Q: What does ML-r2SCAN+rVV10 give for Al3Sc(111)/Sr2TiO4(001) (K2NiF4 structure) (remark: this method failed a lab check)?
A: The ideal work of separation is 1.12 J/m^2.